Q: What does ML-r2SCAN+rVV10 give for C15 Bi2Rb?
A: The interband ε2 at 0.5 eV is 70.

Task: estimate the ML-DFT (r2SCAN) result for Ba2Sb2Se7 in Fd-3m.
Answer: interband ε2 at 0.5 eV 25.8